Estimates for ideal, clean interfaces

Task: estimate the surrogate r²SCAN+rVV10 result for the α-Ga(100)/cubic AuZn(100) interface.
Answer: work of interfacial separation 1.86 J m⁻²

Task: estimate the surrogate r²SCAN+rVV10 result for Pm-3m FeNi3(111) on Fm-3m Pb(100).
Answer: work of interfacial separation 2.08 J m⁻²